# A fitted model's guesses for real and hypothetical materials

We ran ML-HSE06 hybrid DFT on the sulfur vacancy in SrLaAgSe2S (No. 63) (remark: further charges may be stable) and found that its transition level above valence band (+1/0) is 1.06 eV.
When silicon at the gallium position in CaGa2O4 (calcium gallate) (No. 33) is calculated with ML-r2SCAN with HSE06 band edges (remark: further charges may be stable), the transition level above valence band (+1/0) is 4.92 eV.
We ran ML-HSE06 hybrid DFT on vanadium at the copper position in ordered CuInSe0.5S1.5 (No. 5) (remark: further charges may be stable) and found that its transition level above valence band (+1/0) is 1.12 eV.
We ran ML-r2SCAN+rVV10 with HSE06 band edges on the hydrogen vacancy in C6H4CsSeO3 (No. 14) (remark: further charges may be stable) and found that its transition level above valence band (+1/0) is 0.97 eV.
We ran ML-HSE06 hybrid DFT on manganese at the antimony position in double perovskite Sr2YSbO6 (remark: further charges may be stable) and found that its transition level above valence band (+1/0) is 0.47 eV.
When interstitial O in MgGa2O4 (P21/c) is calculated with ML-r2SCAN with HSE06 band edges (remark: further charges may be stable), the transition level above valence band (+1/0) is 1.30 eV.
We ran ML-r2SCAN with HSE06 band edges on antimony at the magnesium position in K2MgH4 (No. 139) (remark: further charges may be stable) and found that its transition level above valence band (+1/0) is 3.19 eV.
When Sm on Bi's site in Bi2Si3O9 (P63/m) is calculated with ML-r2SCAN with HSE06 band edges (remark: further charges may be stable; 4f levels left out), the transition level above valence band (+1/0) is 0.51 eV.